# Neural-network predictions for materials that may not exist

When the Pd(001)–ThO2(110) interface is calculated with ML-r²SCAN+rVV10 with HSE06 band edges, the φBn is 3.66 eV. We ran ML-r²SCAN+rVV10 on a two-layer Mg3Si4O10(OH)2 slab (remark: this method failed a lab check) and found that its work of separation is 0.247 J/m^2.